Learned estimates of DFT results for possibly hypothetical materials (not simulated directly)

Ca2TiSiN4 (space group I-4, #82) by ML-r2SCAN → heat of formation -1.49 eV per atom
amorphous Al88Ge7Ca5 oxide by ML-r²SCAN with HSE06's shift (remark: a learned potential made the glass; this method failed a lab check) → predicted Tauc gap energy ET 5.11 eV
amorphous Sb oxynitride with 12% N by ML-r2SCAN (remark: a learned potential made the glass) → formation energy per atom -1.50 eV per atom
Na5Pt2Tl5 (space group C2/m, #12), (201) slab by ML-r2SCAN → WF 2.79 eV
melt-quenched amorphous Al9S46Te45 by ML-r²SCAN+rVV10 (remark: a learned potential made the glass) → mass density (ρ) 4.20 g/cc
Na6HfO5 (space group I4mm, #107), (110) slab by ML-r2SCAN → ionization potential (IP) 3.43 eV
Hf2Th3Te3P3 (space group Pnma) by ML-r2SCAN → predicted band gap 0.00 eV
film of cubic AlAs(110) on tetragonal Tb2O2Te(102), lattice match 2 by ML-r²SCAN+rVV10 with HSE06 band edges (remark: 4f levels left out) → valence band discontinuity ΔEv (positive if higher in the film) -0.20 eV
NiLa2PdS5 (space group P4/mbm, #127), (101) slab by ML-r2SCAN → ionization potential (IP) 4.96 eV
melt-quenched amorphous Zr0.83La0.12Ti0.05O1.94 by ML-r²SCAN+rVV10 (remark: a learned potential made the glass) → formation energy per atom -3.68 eV per atom
two-layer TiCuP2Se6 slab by ML-r²SCAN+rVV10 (remark: this method failed a lab check) → ideal work of separation 0.278 J m⁻²
KCaAsS4 (space group P21/m, #11), (110) slab by ML-r²SCAN+rVV10 → ionization potential (IP) 5.55 eV
Sr4CoO6 (space group R-3c, #167) by ML-r²SCAN+U+rVV10 → predicted band gap 1.50 eV
melt-quenched amorphous Fe55Sb4Se16Te25 by ML-r²SCAN+rVV10 (remark: a learned potential made the glass) → formation energy per atom -0.04 eV per atom
beryllium antimonide (space group Ia-3, #206), (111) slab by ML-r2SCAN → ionization potential (IP) 4.53 eV
zinc diphosphide (space group P21/c, #14), oxygen substitutional on phosphorus by an ML model of the study of a defect (r²SCAN, against HSE06's band edges) (remark: further charges may be stable) → formation energy of the defect with the Fermi level at mid-gap, under growth conditions that favour it 2.18 eV
Mg3In7 (space group C2/m, #12) by ML-r2SCAN → K0 45.1 GPa
ThZnCd2Sn2As6 (space group I-42d, #122) by ML-r2SCAN → static εr 20.1
BeGe2P2 (space group P2, #3), (111) slab, from the bulk band edges by ML-r²SCAN+rVV10 → ionization potential (IP) 5.16 eV
Cr2RuFe5 (space group Amm2, #38) by ML-r2SCAN → intraband plasma frequency 3.47 eV
CaTi2O4 (space group Pnma, #62) by ML-HSE06 → high-frequency dielectric constant ε∞ 4.84
Ga4BiSb3 (space group P-43m, #215) by ML-r²SCAN+rVV10 → K0 52 GPa
AgCuIn2S4 (space group I-42m, #121), nitrogen substitutional on sulfur, at the chemical potential limit most favorable to the defect by ML-r²SCAN with HSE06 band edges (remark: further charges may be stable) → defect formation energy at mid-gap 3.23 eV
Ag4UO5 (space group I4/m), (001) surface, from the bulk band edges by ML-HSE06 → ionization potential (IP) 5.81 eV
germanium(II) sulfide (space group Pnma, #62) by ML-r²SCAN+rVV10 → valence-band hole effective mass 0.68 mₑ
film of cubic CoSi2(111) on tetragonal HfO2(101) by ML-r²SCAN+rVV10 (remark: this method failed a lab check) → work of separation W_sep 1.43 J m⁻²
BaCuTa2O7 (space group Pnma, #62), Cu and Ta on each other's sites, charge: 0 by ML-r2SCAN → formation energy of a pair of neighbouring anti-site defects 2.04 eV
Cr(110)/WSi2(110) (molybdenum disilicide structure) stack by ML-r²SCAN+rVV10 (remark: this method failed a lab check) → work of separation W_sep 4.52 J m⁻²
melt-quenched amorphous Si0.63Al0.37OxNy (N/(N+O) = 0.64) by ML-r²SCAN+rVV10 (remark: a learned potential made the glass) → modulus of elasticity in tension 200 GPa
Er4Rh3Pt9 (space group Pm-3m, #221), (211) slab by ML-r2SCAN → WF 4.17 eV
crystalline PdRe gate on amorphous ZrO2, with 4.5 O/nm² at the interface by ML-r2SCAN (remark: a learned potential made the glass) → unrelaxed work of separation 2.49 J m⁻²
Rb5Na3Li10Br4Cl2O6 (space group Amm2, #38) by ML-r²SCAN+rVV10 → me* 0.47 mₑ